| crystal | symmetry | case | theory | frequency below which phonons contribute 50% of κL [cm-1] |
|---|---|---|---|---|
| triclinic ZrGe3Se4O4 | P1 | at a temperature of 300 K | ML-r2SCAN meta-GGA | 36.2 |
| monoclinic AgMgGaTe3 | Pc | at a temperature of 300 K | ML-r2SCAN+rVV10 | 21.0 |
| orthorhombic K2CuScF7 | Pnma | at a temperature of 300 K | ML-r2SCAN meta-GGA | 52.4 |
| triclinic Al2GaTe3O12 | P-1 | at a temperature of 300 K | ML-r2SCAN meta-GGA | 62.4 |
| Na3SBr | Pm-3m | at 300 K | ML-r2SCAN meta-GGA | 63.9 |
| C9H7Cl2NO | P-1 | at 300 K | ML-r2SCAN+rVV10 | 47.6 |
| orthorhombic SrMnGeO5 | Pbam | at a temperature of 300 K | ML-r2SCAN+U | 75.7 |
| Ag2HgGeTe3S | Cm | at 300 K | ML-r2SCAN+rVV10 | 21.3 |
| monoclinic Ca3In2P4 | C2/c | at a temperature of 300 K | ML-r2SCAN meta-GGA | 39.5 |
| monoclinic Ca3Al2P4 | C2/c | at a temperature of 300 K | ML-r2SCAN meta-GGA | 57.9 |
| tetragonal BeMgSn2As4 | I-4 | at a temperature of 300 K | ML-r2SCAN meta-GGA | 41.9 |
| rhombohedral HgZnS2 | R3m | at a temperature of 300 K | ML-r2SCAN+rVV10 | 58.4 |
| cubic Fr2SnCl6 | Fm-3m | at a temperature of 300 K | ML-r2SCAN+rVV10 | 24.9 |
| monoclinic CsAgS | Cc | at a temperature of 300 K | ML-r2SCAN+rVV10 | 22.6 |
| triclinic C16H13Br4N | P-1 | at a temperature of 300 K | ML-r2SCAN meta-GGA | 35.9 |
| triclinic CrGa4Ag3Te6Se3 | P-1 | at a temperature of 300 K | ML-r2SCAN+rVV10 | 20.1 |